Surrogate-model predictions

ML-r2SCAN run on 4H-CSi (P6_3mc), P hopping between interstitial positions, q = +5 finished: migration barrier = 2.82 eV